Estimated by a model fitted to DFT

Compound & Method & Remark & Result \\
\hline
film of NiAl (111) on CoSn$_{2}$ (110) & surrogate r²SCAN+rVV10 & - & work of interfacial separation 2.52 J m-2 \\
film of ZrIr$_{3}$ (111) on Mg (0001) & surrogate r²SCAN+rVV10 & - & work of interfacial separation 3.01 J m-2 \\
film of HfIr$_{3}$ (110) on ThGe (100) & surrogate r²SCAN+rVV10 & - & work of interfacial separation 4.15 J m-2 \\
Fe (110) coating on YPO$_{4}$ (100) & surrogate r²SCAN+rVV10 & this method failed a lab check: a work of adhesion's change between two substrates & work of separation (WoS) 1 J m-2 \\
film of Cu (100) on SrCaGe (100) & surrogate r²SCAN+rVV10 & this method failed a lab check: work of separation & work of interfacial separation 1.17 J m-2 \\
F-43m AlAs(110) on Pna21 ZnGeN2(010) & surrogate r²SCAN+rVV10 & - & work of interfacial separation 1.66 J m-2 \\
film of SrHg (100) on Cu$_{3}$NbS$_{4}$ (100) & surrogate r²SCAN+rVV10 & this method failed a lab check: work of separation & work of interfacial separation 1.83 J m-2 \\
film of WTe$_{2}$ (001) on ThTe (110) & surrogate r²SCAN+rVV10 & - & work of interfacial separation 0.86 J m-2 \\
Cu3Au-type HfIr3(100)/rhombohedral BaSnF6(01-12) stack & surrogate r²SCAN+rVV10 & this method failed a lab check: work of separation & work of interfacial separation 1.84 J m-2 \\
Be(0001) on Mg-ended KMgF3(001) (cubic perovskite structure) & surrogate r²SCAN+rVV10 & this method failed a lab check: a work of adhesion's change between two substrates & work of separation (WoS) 0.37 J m-2 \\
Ti(0001) on Si3N4(10−10) (α-silicon nitride structure) & surrogate r²SCAN+rVV10 & this method failed its lab check & work of separation (WoS) 3.93 J m-2 \\
film of LaGa$_{2}$ (10-12) on TiIr$_{3}$ (110) & surrogate r²SCAN+rVV10 & - & work of interfacial separation 3.74 J m-2 \\